| crystal | functional | remark | work of separation [J/m^2] |
|---|---|---|---|
| AlN(101̄0)/ErAs(100) | ML-r²SCAN+rVV10 | this method failed a lab check | 1.23 |
| ZrN(100)/SrF₂(111), fit 2 | ML-r²SCAN+rVV10 | this method failed a lab check | 0.67 |